Surrogate-model predictions

1. 2H-molybdenum(IV) sulfide, sulfur vacancy paired with sodium in an interstitial position: ML-predicted DFT-HSE06 (remark: shallow levels aren't counted) donor ionization energy (1+/0) 1.1 eV
2. tetragonal zirconium oxide, diffusion of the Sr_Zr-V_Zr complex, -6 charge state: ML-predicted DFT-HSE06 migration barrier 3.11 eV
3. 4H-SiC (space group P63mc), F on Si's site next to N on C's site: ML-estimated DFT-HSE06 (remark: shallow levels aren't counted) (1+/0) CTL above the VBM 1.43 eV
4. beta-Ga2O3 (space group C2/m), Fe on Ga's site next to Si on Ga's site: estimated DFT-HSE06 (remark: shallow levels aren't counted) (2+/1+) CTL below the CBM 3.79 eV
5. gallium(III) nitride, hafnium atom occupying a gallium lattice site paired with a zirconium atom occupying a gallium lattice site: ML-estimated DFT-HSE06 E_bind (neutral pair from neutral constituents, energy released on pairing) -0.19 eV
6. beta-Si3N4 (space group P63/m), Ba on Si's site next to Zr on Si's site: surrogate DFT-HSE06 E_bind ((Ba_Si–Zr_Si)^• formed from Ba_Si^• + Zr_Si^×, energy released on pairing) 0.62 eV
7. monoclinic hafnium dioxide, interstitial ruthenium (Ru_i) diffusion, +4 charge state: surrogate DFT-r2SCAN migration barrier 3.18 eV
8. α-aluminium oxide (space group R-3c, No. 167), iron atom occupying an aluminum lattice site paired with sodium in an interstitial position: ML-predicted DFT-HSE06 E_bind ((Fe_Al–Na_i)′ formed from Fe_Al′′ + Na_i^•, energy released on pairing) 1.57 eV
9. ordered Hf0.5Zr0.5O2 (space group Pc, No. 7), sodium atom occupying a hafnium lattice site paired with the zirconium vacancy, compositionally ordered alloy: surrogate DFT-HSE06 E_bind ((Na_Hf–V_Zr)^× formed from Na_Hf^× + V_Zr^×, energy released on pairing) 1.46 eV
10. antiferrodistortive strontium titanium oxide, beryllium atom occupying a titanium lattice site paired with cobalt in an interstitial position: estimated DFT-HSE06 (remark: shallow levels aren't counted) (3+/1+) CTL above the VBM 0.78 eV
11. zinc telluride, silicon atom occupying a zinc lattice site paired with the zinc vacancy: ML-predicted DFT-HSE06 E_bind (EF at midgap, energy released on pairing) 1.36 eV
12. zinc blende Si0.5Ge0.5, tin atom occupying a silicon lattice site paired with hydrogen in an interstitial position, compositionally ordered alloy: surrogate DFT-HSE06 E_bind (EF at the VBM, energy released on pairing) 0.08 eV
13. anatase TiO2 (space group I41/amd), Ag on Ti's site next to a vacancy of O: ML-predicted DFT-HSE06 (remark: shallow levels aren't counted) (2+/1+) CTL below the CBM 2.69 eV
14. α-quartz germanium oxide, zinc atom occupying a germanium lattice site paired with iron in an interstitial position: ML-estimated DFT-HSE06 (remark: shallow levels aren't counted) (1+/0) CTL above the VBM 1.61 eV
15. cubic indium sesquioxide, sulfur atom occupying an oxygen lattice site paired with a tantalum atom occupying an indium lattice site: estimated DFT-HSE06 E_bind ((S_O–Ta_In)^•• formed from S_O^× + Ta_In^••, energy released on pairing) -0.17 eV
16. orthorhombic yttrium trifluoride, diffusion of the As_F-V_F complex, +1 charge state: ML-DFT-HSE06 migration barrier 1.38 eV